Estimates from a network trained on simulations for known or invented materials.

ML-r2SCAN predicts that Ca5W3 in No. 140 has an intensity reflection coefficient at 450 nm of 48.1 %.

ML-r2SCAN gives Sc2Ti4O11 in C2/c a net magnetic moment μ of 0.000 μB/atom.

ML-r2SCAN predicts that Ta2NiSi2 in No. 12 has a solar-weighted absorptance of an optically thick sample of 45.8 %.

ML-r2SCAN gives Al2VIn2Co6Ge5 in No. 156 a μ_0M_s of 0.011 T.

ML-r2SCAN shifted to the HSE06 gap gives Ca3CuIrO6 in No. 15 a direct-transition absorption onset at α = 10 × 10⁴ cm⁻¹ of 1.84 eV.

ML-r2SCAN+U predicts that NiScCoO4 in No. 74 has a Debye temperature of 572 K.

ML-r2SCAN gives HfGaSn in No. 1 an electronic DOS g(EF) of 0.353 per eV per atom.

ML-r2SCAN + SOC predicts that Cu2ZnTiSe4 in I-42m has a conduction band spin splitting parameter αc of 0.1141 eV Å.

ML-r2SCAN predicts that Al2O2(SeO4) in No. 142 has a hole-polaron binding energy Eb of 387 meV.

ML-r2SCAN gives CaAgF3 in No. 161 a cell volume per atom of 15.7 Å^3/atom.

ML-r2SCAN gives Mn2GaSi in No. 221 an ε″ (interband, 1 eV) of 23.1.

ML-r2SCAN predicts that Cu3Mg2SbO6 in No. 193 has a cv at 298 K of 0.499 kJ/(kg K).

ML-r2SCAN gives Ta2BaSn3 in No. 194 a stiffness matrix element C44 of 44.0 GPa.

ML-r2SCAN predicts that a neutral Ra vacancy in RaZnO2 in Pnma (Ra-rich) has a Δμ_tot of 0.73 μB.

ML-r2SCAN predicts that Cs11RbO3 in Pmn21 has a Debye temperature of 102 K.

ML-r2SCAN gives Sr8FeSi2O14 in No. 5 a highest phonon frequency ω_max of 990 1/cm.

ML-r2SCAN + SOC gives Ag2CaH4 in No. 142 a r2SCAN gap with SOC of 1.65 eV.

ML-r2SCAN gives Y4Mg4CuSnAu6 in P-3m1 a mean interband ε″ (800–2500 nm) of 43.6.

ML-r2SCAN gives MgIr8Al7 in No. 38 an intensity reflection coefficient at 633 nm of 48.6 %.

ML-HSE06 + SOC gives the In0.75Al0.25As–CdSe0.875Te0.125 heterointerface grown on InAs(001) an estimated Eg(CdSe0.875Te0.125) of 1.17 eV.

ML-r2SCAN+rVV10 gives Si3C13 in P2 a cell volume per atom of 10.8 Å^3/atom.

ML-r2SCAN+rVV10 predicts that CoS in F-43m has a cell volume per atom of 16.9 Å^3/atom.

ML-r2SCAN predicts that AcDy5Fe2Au3Se in No. 8 has an intensity reflection coefficient at 450 nm of 44.6 %.

ML-r2SCAN+rVV10 predicts that Al3TaS8 in No. 166 has an ε″ (interband, 1.25 eV) of 2.04.

ML-r2SCAN predicts that TiMnIrAu in No. 216 has a heat of formation with spin-orbit effects included of -0.51 eV/atom.

ML-r2SCAN predicts that Mg2Hf3O8 in C2/m has an electronic band gap at the r2SCAN level without SOC of 4.60 eV.

ML-r2SCAN predicts that Ba3GaN3 in C2/m has a mass density of 5.94 g cm⁻³.

ML-HSE06 predicts that GaLu5O9 in No. 1 has an optical anisotropy Δn of 0.014.

ML-PBEsol+U predicts that Sr4Zn3CoF16 in P21 has an optical reflectivity at photon energies below Eg of 0.0475.

ML-r2SCAN predicts that Ca2La2SiO7 in No. 4 has a mean polar LO phonon energy of 56.0 meV.

ML-r2SCAN predicts that Pd3RuCu2 in No. 123 has a C_abs/V of a small sphere in water (700–1350 nm) of 2.67 μm²/μm³.

ML-r2SCAN+rVV10 gives calcium dichromate in No. 145 an electron effective mass along c of 8.1 m₀.